# Machine-learning estimates for known or invented materials (not first-principles results)

[ML-r2SCAN+U and HSE06] SrMnTeO₆ (space group P6₃/mmc): strongest infrared line's intensity = 2913 km/mol
[ML-r2SCAN meta-GGA] K5PaO5 (space group C2/m): strongest infrared line's intensity = 1647 km/mol
[ML-r2SCAN meta-GGA] NaLiMgS₂ (space group P3m1): strongest infrared line's intensity = 686 km/mol
[ML-r2SCAN meta-GGA] Hf₆GePbO₁₆ (space group I4̄2m): strongest infrared line's intensity = 4875 km/mol
[ML-r2SCAN+U and HSE06] CsSnPdF₅ (space group Imma): strongest infrared line's intensity = 486 km/mol
[ML-r2SCAN+rVV10 and r2SCAN] C₁₈H₁₂N₆O₄Mn (space group C2): strongest infrared line's intensity = 2045 km/mol
[ML-r2SCAN meta-GGA] Ba₂Sr₂Cd₃F₁₄ (space group C2/c): strongest infrared line's intensity = 604 km/mol
[ML-r2SCAN meta-GGA] Sr₂Pt₃O₈ (space group P2): strongest infrared line's intensity = 1347 km/mol
[ML-r2SCAN+rVV10 and r2SCAN] CdC₂O₂B₂H₆Br₂ (space group P1̄): strongest infrared line's intensity = 683 km/mol
[ML-r2SCAN+U and HSE06] ScSnO₄ (space group Pbcn): strongest infrared line's intensity = 804 km/mol
[ML-r2SCAN meta-GGA] CsInO₂ (space group P6₃/mmc): strongest infrared line's intensity = 1647 km/mol
[ML-r2SCAN meta-GGA] Na2PbO2 (space group C2/c): strongest infrared line's intensity = 640 km/mol
[ML-r2SCAN meta-GGA] Na₂NbF₇ (space group C2/c): strongest infrared line's intensity = 533 km/mol
[ML-r2SCAN meta-GGA] Al₄Si₃O₁₂ (space group Cmcm): strongest infrared line's intensity = 2276 km/mol
[ML-r2SCAN meta-GGA] Ba₂(BO₃)F (space group Pnma): strongest infrared line's intensity = 1252 km/mol
[ML-r2SCAN meta-GGA] Y₂NbSbO₈ (space group P3₁): strongest infrared line's intensity = 1585 km/mol
[ML-r2SCAN+rVV10 and r2SCAN] Cu₂MgTe₂ (space group R3̄m): strongest infrared line's intensity = 515 km/mol
[ML-r2SCAN meta-GGA] Ca₂LaRuO₆ (space group Pc): strongest infrared line's intensity = 1150 km/mol
[ML-r2SCAN meta-GGA] CaMg(GeO₃)₂ (space group R3̄): strongest infrared line's intensity = 2248 km/mol
[ML-r2SCAN+rVV10 and r2SCAN] BaYCuSe₃ (space group Cmcm): strongest infrared line's intensity = 456 km/mol
[ML-r2SCAN+rVV10 and r2SCAN] YNpCl₆ (space group C2): strongest infrared line's intensity = 477 km/mol
[ML-r2SCAN+rVV10 and r2SCAN] Ti2PS10 (space group P21212): strongest infrared line's intensity = 686 km/mol
[ML-r2SCAN meta-GGA] Ag₆TaNbSe₈ (space group F4̄3m): strongest infrared line's intensity = 302 km/mol
[ML-r2SCAN+U and HSE06] BaLaBiNiO₆ (space group P1): strongest infrared line's intensity = 848 km/mol
[ML-r2SCAN+rVV10 and r2SCAN] AgNiGa₂Te₂Se₂ (space group C2): strongest infrared line's intensity = 219 km/mol
[ML-r2SCAN+rVV10 and r2SCAN] La₃YSe₆ (space group Cmc2₁): strongest infrared line's intensity = 523 km/mol
[ML-r2SCAN+rVV10 and r2SCAN] RbCsTe (space group P4/nmm): strongest infrared line's intensity = 73 km/mol
[ML-r2SCAN+rVV10 and r2SCAN] Be2Sn2As3P (space group C2): strongest infrared line's intensity = 416 km/mol
[ML-r2SCAN+rVV10 and r2SCAN] Ca₄Cd₃Ga₄Te₉S₄ (space group P3̄m1): strongest infrared line's intensity = 1575 km/mol
[ML-r2SCAN+U and HSE06] RbCoZrF₇ (space group Cmcm): strongest infrared line's intensity = 674 km/mol
[ML-r2SCAN meta-GGA] pekovite (SrSi₂B₂O₈): strongest infrared line's intensity = 1687 km/mol
[ML-r2SCAN meta-GGA] BaMg3GeN4 (space group Cm): strongest infrared line's intensity = 1352 km/mol